Estimates from a network trained on simulations for materials that may not exist (not simulated directly).

- Fe₂NiSn [F4̄3m, cubic]: ML-r2SCAN fractional change in magnetic moment per fractional change in volume 0.6
- Y3Ni5O12 [Ia-3d]: ML-r²SCAN+U fractional change in magnetic moment per fractional change in volume 0.5
- Ca₂CuZnSn₂ [P3m1, trigonal]: ML-r2SCAN fractional change in magnetic moment per fractional change in volume -0.1
- La₆FeCoPb₃C₂ [Cmmm, orthorhombic]: ML-r2SCAN fractional change in magnetic moment per fractional change in volume 0.9
- V₃Mo₇Pt₂₁Au [Pca2₁, orthorhombic]: ML-r2SCAN fractional change in magnetic moment per fractional change in volume 3.8
- Nd2Mo3O12 [C2/c]: ML-r2SCAN (remark: 4f moments left out) fractional change in magnetic moment per fractional change in volume 0.2
- Ta₇Fe₁₉Ge₇O₈ [Pmm2, orthorhombic]: ML-r2SCAN fractional change in magnetic moment per fractional change in volume 1.1
- BaCoRhSi₂ [I4̄m2, tetragonal]: ML-r2SCAN fractional change in magnetic moment per fractional change in volume 5.8